Compound, Symmetry, Theory, Remark, Estimated min. direct gap (incl. SOC) [eV]
BaTiAg₂SnS₆, C2/c, ML-r2SCAN+rVV10, -, 0.55
CaSi(CO3)2, P4/mmm, ML-HSE06, -, 5.78
SrBaTbSbO₆, P1̄, ML-HSE06, 4f levels left out, 5.82
Mg₄BeTe₅, R3m, ML-GW (G₀W₀@r2SCAN), -, 3.49
BaThP₂Se₈, P4₂/mbc, ML-r2SCAN+rVV10, -, 1.82
Pb6Au5O2F39, Fmm2, ML-HSE06, -, 2.88
Fr₂YAgCl₆, P2, ML-r2SCAN+rVV10, -, 4.20
Rb2(TeO2)2(SO4)3, P-421m, ML-r2SCAN, -, 3.36
RbTlCrO4, P-1, ML-HSE06, -, 3.59
ordered Ba₀.₅Ca₀.₅Te₂, R3̄, ML-r2SCAN+rVV10, -, 1.27
MgGa₂SiO₆, Aem2, ML-HSE06, -, 5.07
K₂LiAgBr₄, P2/m, ML-r2SCAN+rVV10, -, 3.38